* barium monoselenide (space group Cmcm): ML-optB86b-vdW formation energy -2.14 eV per atom
* monolayer PtTe2 on NiSi2(110): ML-r²SCAN+rVV10 unrelaxed work of separation 0.65 J/m²
* InxAl1−xAs (x = 0.4375)/ZnSe1−xTex (x = 0.625) interface, coherently strained to (001)-oriented InP: ML-HSE06+SOC (remark: this method failed a lab check) hole barrier from the first layer into the second -0.05 eV
* Hg0.25Cd0.6875Mg0.0625Te/InSb interface, coherently strained to (110)-oriented GaSb: ML-HSE06+SOC (remark: this method failed a lab check) electron barrier from the first layer into the second -0.07 eV
* C8H18Br8O4S2 (space group R3): ML-r²SCAN+rVV10 predicted band gap 3.28 eV
* Ag(111) on Ti-ended Ti5Si3(10−11) (Mn5Si3 structure): ML-r²SCAN+rVV10 (remark: this method failed a lab check) work of separation 2.43 J/m²
* ordered TlBr0.8Cl0.2 (space group Immm): ML-r²SCAN+rVV10 predicted band gap 2.33 eV
* BiCs2NaRb2Se12 (space group Cm): ML-HSE06 predicted band gap 1.74 eV
* Nd10H12Cl10S8 (space group P-1), (010) surface, from the bulk band edges: ML-r²SCAN+rVV10 (remark: 4f levels left out) ionization energy 5.75 eV
* Pt3Sn on amorphous Al2O3: ML-r²SCAN (remark: a learned potential made the glass) unrelaxed work of separation 0.91 J/m²
* LaPdCuSn (space group F-43m): ML-r²SCAN plasma frequency 3.84 eV
* CoInO48Sb10Sc10Ta2 (space group P1): ML-HSE06 predicted band gap 3.32 eV
* bilayer Pt2AlS3: ML-r²SCAN+rVV10 (remark: this method failed a lab check) work of separation 0.455 J/m²
* BiCaO5Ta (space group Pbca): ML-r²SCAN mean lattice thermal conductivity with one isotope of each element at 300 K by the Boltzmann equation in r2SCAN 1.87 W/(m K)
* CoMgO4Rh (space group P4/m): ML-r²SCAN mean linear thermal expansion at 300 K 4.5 ppm/K
* Cd impurity in Co at T = 750 K: ML-r²SCAN free energy of segregation to grain boundaries -0.67 eV
* Ag3O4ReTe (space group P2_12_12_1): ML-r²SCAN hole mass 1.84 m_e
* (GeO2)0.99(La2O3)0.01 glass: ML-r²SCAN (remark: a learned potential made the glass) formation energy -2.12 eV/atom
* amorphous SiO2/HfO2 with a mixed-oxide dipole layer (75% B, 25% Li): ML-r²SCAN (remark: a learned potential made the glass; this method failed a lab check; the HfO2 is largely crystalline) threshold shift -0.582 V
* K2Ga2O(OH)6 (space group Aea2): ML-r²SCAN, quasi-harmonic to first order mean linear thermal expansion at 300 K by r2SCAN 24.0 10⁻⁶/K
* IrO11Sr6YZr (space group P1), at a temperature of 300 K: ML-r²SCAN isotopically pure lattice thermal conductivity 3.3 W/(m K)
* CsNa3Li12Si4O16 (space group I4/m): ML-r²SCAN (remark: without LO-TO splitting) highest zone-center phonon 977 cm⁻¹
* CdMg2Se3 (space group Cmc2_1): ML-r²SCAN+rVV10 formation energy -1.21 eV per atom
* β-Al0.5In0.25Ga1.25O3/β-Al0.75Ga1.25O3 on β-In0.5Ga1.5O3(−201): an ML model of a dielectric-dependent hybrid+SOC (remark: this method failed a lab check) electron barrier from the first layer into the second 0.21 eV